Machine-learning estimates, not calculations

According to ML-predicted HSE06, a single Pd atom replacing Si paired with the As_C substitutional defect at nearest-neighbour distance in β-SiC has a stabilization energy of the pair in As_C(+1) + Pd_Si(-2) → As_C–Pd_Si(-1) of 1.45 eV.
According to ML-HSE06, a F atom at an interstitial site beside Al in place of one Hf atom in o-HfO2 in Pca21 has a binding energy at E_F = the host's own trapped hole's level of 0.96 eV.